Surrogate-model predictions

HfZrO4 in Pc, extra F atom between lattice sites and substitutional Te on the O site side by side, an ordered alloy / ML-predicted HSE06 / binding energy (attraction positive) for Te_O(+4) + F_i(-1) → Te_O–F_i(+3): 1.93 eV
2H-WS2 in P63/mmc, first-neighbour pair formed by Zr occupying one W site and the Fe interstitial / ML-HSE06 / binding energy evaluated at the valence band's top: 1.36 eV